Rough figures, taken from calculations and perturbed at random

- ZB GaAs, one S atom in place of a host As atom with S substituting for As as its nearest neighbour: approximate HSE06 (remark: the host may rearrange around S_As–S_As(0)) neutral complex dissociation energy 0.31 eV
- diamond (C), S_C-C_i complex: approximate HSE06 binding energy (positive if they attract) (S_C(+2) + C_i(0) → S_C–C_i(+2)) 1.33 eV
- silicon, Zn occupying one Si site in the first coordination shell of one As atom in place of a host Si atom: approximate HSE06 binding energy, neutral complex from neutral partners 2.41 eV
- h-BN, first-neighbour pair formed by Al at a site normally held by B and the O-on-N substitution: approximate HSE06 binding energy (positive if they attract) (Al_B(-1) + O_N(0) → Al_B–O_N(-1)) 3.25 eV